Machine-learning estimates

We ran ML-r²SCAN on the (10-14) surface of LaCuS2 (R-3m) and found that its surface energy is 0.40 J m-2.

We ran ML-r²SCAN on a neutral La vacancy in Sr2LaIr (Amm2, #38) (La-rich conditions) and found that its energy of formation is 2.21 eV.

When tetraberyllium boride on a silicon(111) substrate, with segregated P is calculated with ML-r²SCAN with HSE06 band edges (remark: this method failed a lab check), the φ_Bn is 0.29 eV.

We ran ML-r²SCAN+rVV10 on non-crystalline GeO2-SiO2-ZrO2 (molar ratio 58:25:17) (remark: a learned potential made the glass) and found that its Young modulus is 56 GPa.

We ran ML-r²SCAN on Nb3AlC2 (P6_3mc, #186) and found that its shear modulus is 145 GPa.

We ran an ML model of a learned potential on non-crystalline Bi25Ga16As10Se49 (at.%) and found that its specific mass is 5.27 g/cc.

When Cs6K2HfAgO8 (P1) is calculated with ML-r²SCAN, the shear modulus is 10.1 GPa.

When Ca migration by the vacancy mechanism in BeCa7Te8 (F-43m) (charge: 2, path: the easiest) is calculated with ML-r²SCAN on a learned potential's paths, the migration energy barrier is 0.66 eV.